compound; symmetry; system; theory; remark; result
amorphous Si52Al48 oxynitride with 24% N; -; -; ML-DFT-r2SCAN; a learned potential made the glass; predicted bandgap with tail states 3.65 eV
Ge4OTe3; P-1, No. 2; (001) surface plane, from the bulk band edges; ML-DFT-HSE06; -; ionization energy 4.63 eV
Zn-Zr compound Zn4Zr5; I4/mmm, No. 139; -; ML-DFT-r2SCAN; -; unscreened plasma frequency 2.84 eV
calcium magnesium zirconium oxide Ca21Mg3Zr4O32; Pbcn, No. 60; -; ML-DFT-HSE06; -; clamped-ion dielectric permittivity ε(∞) 3.36
Fm-3m PbF2(110)/Pm-3m KZnF3(100), coincidence cell 3; -; -; ML-r2SCAN+rVV10 with HSE06 band edges; -; VBO (film − the substrate) 0.60 eV
SiTe5; P-3m1; (01-11) surface; ML-r2SCAN+rVV10; -; γ_surf 0.23 J m⁻²
elpasolite Rb2KFeF6; -; -; ML-r2SCAN+U and HSE06; -; εs 7.6
Cs2Ge(NH2)6; P-3; -; ML-r2SCAN and r2SCAN+rVV10; -; εs 6.02
Pnma LaBO3(101)/I4/mmm Ca4Sb2O(001); -; -; ML-r2SCAN+rVV10 with HSE06 band edges; -; VBO (film − the substrate) -4.33 eV
GaN with an a-Ca0.7Ti0.3O1.3 overlayer; -; -; ML-r2SCAN with hybrid band edges; "a learned potential made the glass; this method failed a lab check"; CBO (insulator relative to the semiconductor) 1.56 eV
CuTaF6; Fm-3m; (100) surface; ML-DFT-r2SCAN; -; γ_surf 0.12 J m⁻²
amorphous HfO2–Ga2O3 (92.5 mol% HfO2, 7.5 mol% Ga2O3); -; -; ML-r2SCAN+rVV10; a learned potential made the glass; modulus of elasticity in tension 147 GPa
Ga2Te3; Imm2; Sn on Ga's site; ML-r2SCAN with HSE06 band edges; further charges may be stable; (0/−1) defect level above the top of the valence band 0.67 eV
amorphous Zr12Sb16Te38S34 (at.%); -; -; ML-r2SCAN+rVV10; a learned potential made the glass; formation energy per atom (E_form) -0.34 eV atom⁻¹
amorphous ZrO2-HfO2-TiO2 (molar ratio 47:41:12); -; -; ML-r2SCAN+rVV10; a learned potential made the glass; formation energy per atom (E_form) -3.65 eV atom⁻¹
Al3AsS3; Cm; -; ML-r2SCAN+rVV10; -; predicted bandgap energy 1.83 eV
amorphous B0.74Al0.2Si0.06O0.9N0.42; -; -; ML-DFT-r2SCAN; a learned potential made the glass; dielectric constant κ (static) 4.96
crystalline HfMo on amorphous ZrO2; -; -; ML-DFT-r2SCAN; "a learned potential made the glass; this method failed a lab check"; WF_eff 3.60 eV
In0.375Ga0.625As/AlSb on GaSb(001); -; -; ML-HSE06+SOC; this method failed a lab check; VBO (first layer − the second layer) 0.04 eV
Al2SbAs; P-4m2, No. 115; interstitial Al (Al_i) diffusion, ion charge: 3, path: the easiest; ML-r2SCAN+rVV10 on a learned potential's paths; -; migration energy 0.62 eV
stack of two Ni2AsTe2 monolayers; -; -; ML-r2SCAN+rVV10; this method failed a lab check; interlayer separation energy 0.379 J m⁻²
Ag2Sb2Sn3; R-3m, No. 166; -; ML-rev-vdW-DF2; -; predicted bandgap energy 0.00 eV
BeAu on GaN(10-10); -; -; ML-r2SCAN with HSE06 band edges; this method failed a lab check; n-SBH 1.04 eV
lead zirconium titanium sulfide Pb5ZrTi4S15; Cmm2, No. 35; -; ML-DFT-r2SCAN; -; CBM effective mass 1.63 m_e
Zn2SnHg2Te4S3; P21, No. 4; -; ML-DFT-HSE06; -; clamped-ion dielectric permittivity ε(∞) 8.7
amorphous Ga22Ca11Se67 (at.%); -; -; ML-r2SCAN with HSE06's shift; "a learned potential made the glass; this method failed a lab check"; predicted Tauc-plot optical bandgap 1.67 eV
LaBi3O4Br4; Amm2; (113) surface; ML-r2SCAN+rVV10; -; γ_surf 0.62 J m⁻²
chromium gallium oxide CrGaO2; R-3m, No. 166; Cr vacancy (V_Cr) diffusion, ion charge: 1, path: the easiest; ML-r2SCAN on a learned potential's paths; -; migration energy 2.36 eV
lead telluride PbTe3; I4/mmm, No. 139; (100) surface plane; ML-RPBE; -; H adsorption energy (RPBE) 0.57 eV
interface of Si1−xGex (x = 0.3125) with ZnSe1−xTex (x = 0.125), coherently strained to (110)-oriented Ge; -; -; ML-HSE06+SOC; this method failed a lab check; VBO (first layer − the second layer) 0.85 eV
cerium tantalum niobium nitride Ce2TaNbN6; P21/c, No. 14; -; ML-DFT-r2SCAN; -; E_form -1.50 eV atom⁻¹
amorphous B86N9Fe5 at 2.203 g/cm³; -; -; ML-r2SCAN+rVV10; a learned potential made the glass; modulus of elasticity in tension 265 GPa